Approximate values from a learned model for real and hypothetical materials

| formula | space group | method | estimated band-gap energy [eV] |
|---|---|---|---|
| rhombohedral BiAuO3 (bismuth gold oxide) | R-3, no. 148 | ML-HSE06+D3 | 2.09 |
| orthorhombic B24Ca8H27Sb3 | Cmcm, no. 63 | ML-HSE06 hybrid DFT | 2.47 |